formula & symmetry & system & functional & defect formation enthalpy ΔHf [eV] \\
\hline
Ta3Mn3AlNi6Ge4 & #1 & neutral Ni vacancy, Ni-rich & ML-r²SCAN & 0.97 \\
Rb3CoO3 & #136 & neutral Rb vacancy, Rb-rich & ML-r²SCAN & 2.41 \\
Lu2Ga5SiGe4 & #10 & neutral Lu vacancy, Lu-rich & ML-r²SCAN & 3.27 \\
Pb4MgS5 & #87 & neutral Pb vacancy, Pb-rich & ML-r²SCAN & 2.15 \\